A fitted model's guesses for real and hypothetical materials (not first-principles results)

[ML-r²SCAN] crystalline Ca/Al2O3 (remark: a learned potential made the glass): unrelaxed Wad = 3.02 J m-2
[ML-r²SCAN] WZr/HfO2 (remark: a learned potential made the glass): unrelaxed Wad = 3.34 J m-2
[ML-r²SCAN] largely disordered Au3Ca on amorphous Al2O3 (remark: a learned potential made the glass): unrelaxed Wad = 1.83 J m-2
[ML-r²SCAN] largely disordered Hf3W/HfO2, with 2 O/nm² at the interface (remark: a learned potential made the glass): unrelaxed Wad = 3.92 J m-2
[ML-r²SCAN] Zn3Sb/SiO2 (remark: a learned potential made the glass): unrelaxed Wad = 0.16 J m-2
[ML-r²SCAN] crystalline NbTaN2/HfO2, with 2 O/nm² at the interface (remark: a learned potential made the glass): unrelaxed Wad = 4.07 J m-2
[ML-r²SCAN] crystalline Nb3Ta/ZrO2, with 4.5 O/nm² at the interface (remark: a learned potential made the glass): unrelaxed Wad = 3.20 J m-2
[ML-r²SCAN] crystalline Ta3WC4/HfO2, with 2 O/nm² at the interface (remark: a learned potential made the glass): unrelaxed Wad = 3.68 J m-2
[ML-r²SCAN] crystalline Cd on amorphous HfSiO4 (remark: a learned potential made the glass): unrelaxed Wad = 0.22 J m-2
[ML-r²SCAN] largely disordered W3Au/Al2O3, with 7 O/nm² at the interface (remark: a learned potential made the glass): unrelaxed Wad = 1.80 J m-2
[ML-r²SCAN] crystalline TaVN2/HfSiO4, with 2 O/nm² at the interface (remark: a learned potential made the glass): unrelaxed Wad = 2.20 J m-2
[ML-r²SCAN] largely disordered BeIr on amorphous HfSiO4 with 2 O/nm² between them (remark: a learned potential made the glass): unrelaxed Wad = 2.07 J m-2
[ML-r²SCAN] MgNi/HfO2 (remark: a learned potential made the glass): unrelaxed Wad = 2.03 J m-2
[ML-r²SCAN] Ca3Re/ZrO2 (remark: a learned potential made the glass): unrelaxed Wad = 3.30 J m-2
[ML-r²SCAN] Bi3Y/HfO2 (remark: a learned potential made the glass): unrelaxed Wad = 1.40 J m-2
[ML-r²SCAN] crystalline TaZr on amorphous Al2O3 (remark: a learned potential made the glass): unrelaxed Wad = 3.73 J m-2